Surrogate-model predictions

With ML-predicted HSE06, we obtain for a single N atom replacing O directly beside As substituting for O in α-quartz SiO2 (space group P3221) (remark: shallow levels aren't counted) a +1/0 ionization level above the VBM of 2.87 eV.
With ML-predicted HSE06, we obtain for the Si_O-Sr_Zr complex in m-ZrO2 (remark: shallow levels aren't counted) a thermodynamic 0/-1 level above the valence band of 3.36 eV.
With ML-estimated HSE06, we obtain for the La_Ga-Na_In complex in InGaZnO4 (space group P2/m) (an ordered alloy) (remark: shallow levels aren't counted) a thermodynamic charge transition level (+1/0) from the valence band of 0.46 eV.
Calculations on the B_Si-F_C pair in 4H-SiC with ML-HSE06 (remark: shallow levels aren't counted) yield a (+1/0) level measured from the valence band maximum of 1.9 eV.
Calculations on As on the N sublattice directly beside Mo substituting for Al in wurtzite AlN (space group P63mc) with estimated HSE06 (remark: shallow levels aren't counted) yield a transition level for +2/+1 relative to the VBM of 1.98 eV.
Calculations on In on the Si site paired with interstitial Mn in HfSiO4 (space group I41/amd) with ML-HSE06 (remark: shallow levels aren't counted) yield a transition level for -2/-3 relative to the VBM of 7.21 eV.
With estimated HSE06, we obtain for Cu on the Hf sublattice and a single In atom replacing Hf on neighbouring sites in monoclinic HfO2 (remark: shallow levels aren't counted) a -3/-4 thermodynamic level (from VBM) of 3.41 eV.
Calculations on P occupying one Cd site and La occupying one Cd site side by side in zinc-blende CdTe (space group F-43m) with ML-HSE06 (remark: shallow levels aren't counted) yield a E(+2/0) − E_VBM of 1.01 eV.
Calculations on Cu on the Hf site paired with Hf on the Zr site in HfZrO4 (space group Pc) (an ordered alloy) with estimated HSE06 (remark: shallow levels aren't counted) yield a ε(0/-1) referenced to the valence band edge of 0.92 eV.
Calculations on an extra Be atom between lattice sites paired with substitutional Se on the S site at nearest-neighbour distance in 2H-MoS2 (space group P63/mmc) with ML-predicted HSE06 (remark: shallow levels aren't counted) yield a ε(+1/0) − E_V of 1.09 eV.
With surrogate HSE06, we obtain for As on the C sublattice adjacent to one Li atom in place of a host C atom in cubic diamond (C) (remark: shallow levels aren't counted) an energy of the +1/0 transition above the valence band top of 0.55 eV.
With ML-predicted HSE06, we obtain for an Ag_W substitution paired with a B_W substitution in 2H-WS2 (space group P63/mmc) (remark: shallow levels aren't counted) a transition level above valence band (-1/-2) of 0.72 eV.
With ML-predicted HSE06, we obtain for the C interstitial and a single Fe atom replacing Ga side by side in β-Ga2O3 (remark: shallow levels aren't counted) a thermodynamic +2/+1 level above the valence band of 2.1 eV.
With surrogate HSE06, we obtain for the Ti-on-Al substitution paired with Mg at a site normally held by Al at nearest-neighbour distance in θ-Al2O3 (remark: shallow levels aren't counted) a thermodynamic charge transition level (0/-1) from the valence band of 4.24 eV.
With surrogate HSE06, we obtain for C at a site normally held by O as a nearest neighbour of a single P atom replacing Sn in litharge-type SnO (remark: shallow levels aren't counted) a (+5/+3) level measured from the valence band maximum of 0.07 eV.
Calculations on an extra H atom between lattice sites with the Nb_B substitutional defect as its nearest neighbour in cubic BAs with surrogate HSE06 (remark: shallow levels aren't counted) yield a transition level above valence band (0/-1) of 1.69 eV.
Calculations on the Be_B-Mo_B pair in cubic BN with surrogate HSE06 (remark: shallow levels aren't counted) yield a transition level above valence band (+1/0) of 2.66 eV.
With ML-HSE06, we obtain for the Ag_Cu-N_i pair in cuprite Cu2O (remark: shallow levels aren't counted) a ε(0/-1) − E_V of 1.17 eV.
Calculations on the Cl_O-Sn_Sc pair in cubic Sc2O3 with ML-estimated HSE06 (remark: shallow levels aren't counted) yield a transition level above valence band (-1/-2) of 5.38 eV.
Calculations on the Ga_Ti-P_Ti complex in rutile (TiO2) with surrogate HSE06 (remark: shallow levels aren't counted) yield a ε(+2/0) − E_V of 0.33 eV.
With ML-estimated HSE06, we obtain for the Ag_Si-Al_Si pair in beta-Si3N4 (space group P63/m) (remark: shallow levels aren't counted) a thermodynamic 0/-1 level above the valence band of 0.83 eV.
Calculations on Ca on Sn's site next to Sr on Sn's site in cassiterite (SnO2) with ML-HSE06 (remark: shallow levels aren't counted) yield a (+1/0) level measured from the valence band maximum of 0.26 eV.
With ML-estimated HSE06, we obtain for a La_Ga substitution next to a Cr atom at an interstitial site in wurtzite GaN (space group P63mc) (remark: shallow levels aren't counted) a ε(+1/0) above the valence band maximum of 2.74 eV.
With surrogate HSE06, we obtain for the 1NN complex of a vacancy on the Si sublattice with Mg occupying one Si site in zinc-blende SiGe (an ordered alloy) (remark: shallow levels aren't counted) a transition level above valence band (0/-1) of 0.35 eV.